{"formula": "Mg4TaAl2Cr6In", "sg": "Pm-3", "xc": "ML-r2SCAN", "intraband plasma frequency [eV]": 1.95}
{"formula": "Mg2Zn2In (201)", "sg": "Cmmm", "xc": "ML-r2SCAN", "E_surf [J/m²]": 0.72}
{"formula": "Sc2O2(O2)", "sg": "C2/m", "case": "(010) surface plane, from the bulk band edges", "xc": "ML-r2SCAN", "ionization potential [eV]": 5.29}
{"formula": "CaSnN2", "sg": "Pca2_1", "xc": "ML-r2SCAN, quasi-harmonic to first order", "r2SCAN-calculated average linear thermal expansivity at room temperature [ppm/°C]": 5.9}
{"formula": "InGaAl2O6", "sg": "C2/c", "xc": "ML-r2SCAN+rVV10", "effective mass of electrons [m₀]": 0.35}
{"formula": "C9H12ClN", "sg": "P-1", "xc": "ML-r2SCAN+rVV10", "shear modulus [GPa]": 5.2}
{"formula": "Ca5Ga2P6", "sg": "Pbam", "xc": "ML-r2SCAN", "shear modulus [GPa]": 42.1}
{"formula": "Hf9Te2 (010)", "sg": "Pbam", "xc": "ML-r2SCAN", "electron work function [eV]": 3.79}
{"formula": "Mn(CO3)2", "sg": "P21/c", "xc": "ML-r2SCAN", "valence-band hole effective mass [m₀]": 5.3}
{"formula": "Sr contact to ZnO(0001)", "xc": "ML-r2SCAN with HSE06 band edges", "remark": "this method failed a lab check", "E_c − E_F at the interface [eV]": -0.49}
{"formula": "Ag2MgSiSe3S", "sg": "Cm", "case": "Al substitutional on Mg, growth conditions giving the lowest defect formation energy", "xc": "ML-r2SCAN with HSE06 band edges", "remark": "further charges may be stable", "energy of defect formation with the Fermi level at the gap centre [eV]": 0.81}
{"formula": "amorphous 77.9SiO2-16.3Ta2O5-5.8MgO (mol%)", "xc": "an ML model of a learned potential", "density [g/cm^3]": 3.62}
{"formula": "silicon(IV) sulfide", "sg": "P2_1/c", "case": "antisite S on the Si sublattice", "xc": "ML-HSE06", "remark": "further charges may be stable", "charge-state transition level (+1/0) referenced to the VBM [eV]": 1.22}
{"formula": "SnTeO4", "sg": "I4/mcm", "xc": "ML-r2SCAN+rVV10", "effective mass of electrons [m₀]": 0.45}
{"formula": "Ge3N4(10-10) with a VIr3(100) overlayer", "xc": "ML-r2SCAN+rVV10 with HSE06 band edges", "remark": "this method failed a lab check", "E_c − E_F at the interface [eV]": 1.58}
{"formula": "Hf2TiInN", "sg": "P4/mmm", "xc": "ML-r2SCAN", "compression modulus [GPa]": 157}
{"formula": "La3Y/a-SiO2 gate stack", "xc": "ML-r2SCAN", "remark": "a learned potential made the glass; this method failed a lab check", "EWF [eV]": 3.19}
{"formula": "K2Pt4In5", "sg": "P4/mmm", "xc": "ML-r2SCAN", "intraband plasma frequency [eV]": 3.79}
{"formula": "Ba8Ca3Nb5O24", "sg": "I4/mmm", "xc": "ML-HSE06", "estimated E_gap [eV]": 0.00}
{"formula": "Sr3HgO", "sg": "Pm-3m", "xc": "ML-HSE06", "estimated E_gap [eV]": 0.00}
{"formula": "amorphous Ag23Ge17Si14S46", "xc": "ML-r2SCAN with HSE06's shift", "remark": "a learned potential made the glass; this method failed a lab check", "estimated Tauc-plot optical bandgap [eV]": 1.33}
{"formula": "Ba4GdPt3O12", "sg": "C2/m", "xc": "ML-r2SCAN", "formation energy from the elements [eV atom⁻¹]": -2.09}
{"formula": "ZnHfTeO6", "sg": "P-31c", "case": "Hf on Te's site", "xc": "ML-HSE06", "remark": "further charges may be stable", "charge-state transition level (0/−1) referenced to the VBM [eV]": 0.94}
{"formula": "Zn0.4375Cd0.5625Se/ZnTe on GaAs(001)", "xc": "ML-HSE06 + SOC", "remark": "this method failed a lab check", "CBO (ZnTe relative to Zn0.4375Cd0.5625Se) [eV]": 1.03}